Output of a DFT surrogate (not first-principles results):

ML-r²SCAN+rVV10 gives C13H16P6O [P2_1/c] a predicted band gap of 3.26 eV.